The neutral point defect V_Be in Li2BeSiTe4 in No. 82 (Be-rich growth conditions) was studied in ML-r2SCAN+rVV10, where its energy of formation equals 2.43 eV.
The neutral point defect V_Si in Ca3Mg5Si8O24 in No. 1 (Si-rich growth conditions) was studied in ML-r2SCAN meta-GGA, where its energy of formation equals 12.21 eV.